Surrogate-model predictions

Pm-3m Cu3Au(110) on Pa-3 MgSe2(110) was studied in estimated r2SCAN+rVV10 (remark: this method failed a lab check: work of separation), where its work per unit area to separate the interface into two free surfaces equals 1.7 J m-2.
antifluorite Na2Te(110)/loellingite FeAs2(010) was studied in estimated r2SCAN+rVV10, where its work per unit area to separate the interface into two free surfaces equals 0.5 J m-2.
Within estimated r2SCAN+rVV10, tetragonal Mo2B(101)/trigonal SrZn2P2(0001) (remark: this method failed a lab check: work of separation) is found to have a work per unit area to separate the interface into two free surfaces of 2.7 J m-2.
cubic ZrN(100)/rhombohedral BaTiF6(10-10) was studied in estimated r2SCAN+rVV10 (remark: this method failed a lab check: work of separation), where its work per unit area to separate the interface into two free surfaces equals 1.2 J m-2.
hexagonal NiSb(10-11)/trigonal ZrS2(0001) was studied in estimated r2SCAN+rVV10 (remark: this method failed a lab check: work of separation), where its work per unit area to separate the interface into two free surfaces equals 1 J m-2.
hexagonal Zn(0001)/triclinic Fe3Al2Si3(001) was studied in estimated r2SCAN+rVV10 (remark: this method failed a lab check: work of separation), where its work per unit area to separate the interface into two free surfaces equals 2.5 J m-2.
tetragonal Mo5Ge3(101)/monoclinic MoO2(010) was studied in estimated r2SCAN+rVV10, where its work per unit area to separate the interface into two free surfaces equals 2.1 J m-2.
B35 CoSn(20-21)/orthorhombic BiInO3(010) was studied in estimated r2SCAN+rVV10 (remark: this method failed a lab check: work of separation), where its work per unit area to separate the interface into two free surfaces equals 1.3 J m-2.
β-Ta2N(0001)/body-centered cubic W(110) was studied in estimated r2SCAN+rVV10, where its work per unit area to separate the interface into two free surfaces equals 6.7 J m-2.
Within estimated r2SCAN+rVV10, trigonal Pd3P2S8(0001)/trigonal InSiTe3(0001) is found to have a work per unit area to separate the interface into two free surfaces of 0.1 J m-2.
F-43m GaP(100) on Fm-3m Cs2TeBr6(111) was studied in estimated r2SCAN+rVV10, where its work per unit area to separate the interface into two free surfaces equals 0.2 J m-2.
the interface between Ba(110) and Mo-terminated Mo2B(001) was studied in estimated r2SCAN+rVV10 (remark: this method has passed no lab check, and failed one on pairs that react), where its reversible work per unit area to separate the interface into two free surfaces equals 1.9 J m-2.
orthorhombic CsCuO(100)/polar orthorhombic ZrO2(100) was studied in estimated r2SCAN+rVV10, where its work per unit area to separate the interface into two free surfaces equals 1.1 J m-2.
P63/m Nb3Se4(11-20) on P4/mmm TaRu(110) was studied in estimated r2SCAN+rVV10, where its work per unit area to separate the interface into two free surfaces equals 2 J m-2.
body-centered cubic Mo(110)/orthorhombic Ru2Si(010) was studied in estimated r2SCAN+rVV10, where its work per unit area to separate the interface into two free surfaces equals 5.2 J m-2.
orthorhombic Ti3B4(001)/trigonal Sm2O2S(0001) was studied in estimated r2SCAN+rVV10 (remark: this method failed a lab check: work of separation), where its work per unit area to separate the interface into two free surfaces equals 2.2 J m-2.